Approximate values from a learned model for possibly hypothetical materials.

* two-layer PdS<sub>2</sub>: ML-r2SCAN+rVV10 (remark: this method failed a lab check) interfacial work of separation 0.400 J m-2
* two-layer TaTe<sub>2</sub>: ML-r2SCAN+rVV10 (remark: this method failed a lab check) interfacial work of separation 0.413 J m-2
* two-layer KCSO<sub>3</sub>F<sub>3</sub>: ML-r2SCAN+rVV10 (remark: this method failed a lab check) interfacial work of separation 0.138 J m-2
* bilayer CrCuNb2Se6: ML-r2SCAN+rVV10 (remark: this method failed a lab check) interfacial work of separation 0.366 J m-2
* bilayer ZrCl3 (group 151): ML-r2SCAN+rVV10 (remark: this method failed a lab check) interfacial work of separation 0.194 J m-2
* two-layer HfSiSe: ML-r2SCAN+rVV10 (remark: this method failed a lab check) interfacial work of separation 0.437 J m-2
* two-layer FeS: ML-r2SCAN+rVV10 (remark: this method failed a lab check) interfacial work of separation 0.329 J m-2
* two-layer Ta<sub>2</sub>S: ML-r2SCAN+rVV10 (remark: this method failed a lab check) interfacial work of separation 0.622 J m-2